Machine-learning estimates, not calculations

When P-3m1 Nd2O3(0001) with a R-3m PdCoO2(0001) overlayer is calculated with ML-estimated r²SCAN+rVV10 (remark: this method failed a lab check: work of separation), the interfacial work of separation is 2.5 J m-2. We ran ML-estimated r²SCAN+rVV10 on P6/mmm HfB2(10-11) with a Fd-3m Ti2C(110) overlayer and found that its interfacial work of separation is 4.3 J m-2.